Compound	Functional	Remark	Result
AlP₀.₃₇₅As₀.₆₂₅/Al₀.₃₁₂₅Ga₀.₆₈₇₅As₀.₂₅P₀.₇₅ heterojunction, strained to GaAs (110)	ML-HSE06+SOC	this method failed a lab check	conduction band lineup (Al₀.₃₁₂₅Ga₀.₆₈₇₅As₀.₂₅P₀.₇₅ measured from AlAs₀.₆₂₅P₀.₃₇₅) 0.19 eV
Si0.09375Ge0.90625/AlSb on AlP(001)	ML-HSE06+SOC	this method failed a lab check	conduction band lineup (AlSb measured from Si₀.₀₉₃₇₅Ge₀.₉₀₆₂₅) -0.48 eV
GaP₀.₉₃₇₅As₀.₀₆₂₅/Zn₀.₃₇₅Mg₀.₆₂₅S₀.₅Se₀.₃₁₂₅Te₀.₁₈₇₅ heterojunction, strained to Si (001)	ML-HSE06+SOC	this method failed a lab check	conduction band lineup (Zn₀.₃₇₅Mg₀.₆₂₅S₀.₅Se₀.₃₁₂₅Te₀.₁₈₇₅ measured from GaAs₀.₀₆₂₅P₀.₉₃₇₅) 0.02 eV
In₀.₀₆₂₅Ga₀.₉₃₇₅As₀.₈₁₂₅Sb₀.₁₈₇₅/AlSb₀.₆₈₇₅As₀.₃₁₂₅ heterojunction, strained to GaSb (110)	ML-HSE06+SOC	this method failed a lab check	conduction band lineup (AlAs₀.₃₁₂₅Sb₀.₆₈₇₅ measured from In₀.₀₆₂₅Ga₀.₉₃₇₅As₀.₈₁₂₅Sb₀.₁₈₇₅) 1.26 eV